{"compound": "Mg4MnSe5", "space_group": "C2/m", "method": "ML-r²SCAN and HSE06", "static dielectric constant ε0": 18.4}
{"compound": "MoRh3/6H-SiC(000-1) interface", "method": "ML-r²SCAN with HSE06 band edges", "remark": "this method failed a lab check", "n-type SBH [eV]": 1.05}
{"compound": "interface of In0.9375Ga0.0625As0.9375Sb0.0625 with InxAl1−xSb (x = 0.25), pseudomorphic on InP(001)", "method": "ML-HSE06 + SOC", "remark": "this method failed a lab check", "VBM of the first layer relative to the second layer [eV]": -0.43}
{"compound": "Ba3LaInS6", "space_group": "R-3c, No. 167", "method": "ML-r²SCAN and r²SCAN+rVV10", "ε∞": 5.36}
{"compound": "CsTi9Po2O9", "space_group": "P4/mmm, No. 123", "system": "(1 0 1) surface plane", "method": "ML-DFT (r2SCAN)", "E_vac − EF [eV]": 3.14}
{"compound": "CsYSnTeS2", "space_group": "C2/m, No. 12", "method": "ML-r²SCAN+rVV10", "electron band mass [m_e]": 0.50}
{"compound": "La2TiCrO8", "space_group": "I-4, No. 82", "method": "ML-hybrid DFT (HSE06)", "ε∞": 4.29}
{"compound": "Zr2AgIn", "space_group": "P4/mmm, No. 123", "method": "ML-DFT (r2SCAN)", "ΔHf [eV per atom]": -0.23}
{"compound": "SrCaSi2O6", "space_group": "Pmc21, No. 26", "system": "(0 1 0) surface plane", "method": "ML-DFT (r2SCAN)", "ionization potential [eV]": 6.20}
{"compound": "InAs/Cd0.625Mg0.375Te on In0.125Ga0.875Sb(001)", "method": "ML-HSE06 + SOC", "remark": "this method failed a lab check", "CBM of the second layer relative to the first layer [eV]": 1.37}
{"compound": "melt-quenched amorphous Sn0.6In0.14Zn0.14Ge0.12O1.79", "method": "ML-r²SCAN+rVV10", "remark": "a learned potential made the glass", "material density [g cm⁻³]": 6.30}
{"compound": "In0.625Al0.375As0.75P0.25/AlAs on InP(001)", "method": "ML-HSE06 + SOC", "remark": "this method failed a lab check", "CBM of the second layer relative to the first layer [eV]": 0.17}
{"compound": "YNiSb(110)/KPrO2(10-14) heterojunction", "method": "ML-r²SCAN+rVV10 with HSE06 band edges", "remark": "4f levels left out", "VBM of the film relative to the substrate [eV]": 3.45}
{"compound": "Sr5Pt2Au", "space_group": "I4/mcm, No. 140", "method": "ML-r²SCAN, quasi-harmonic to first order", "mean linear thermal expansion coefficient at 300 K from r2SCAN [×10⁻⁶ K⁻¹]": 16.8}
{"compound": "Cu(001) on La2SiO5(−101) (X1 oxyorthosilicate structure)", "method": "ML-r²SCAN+rVV10 with HSE06 band edges", "n-type SBH [eV]": 2.63}
{"compound": "Ni4Ga9N9Br8", "space_group": "P3m1, No. 156", "system": "(11-20) surface plane", "method": "ML-r²SCAN+rVV10", "surface formation energy [J m-2]": 1.20}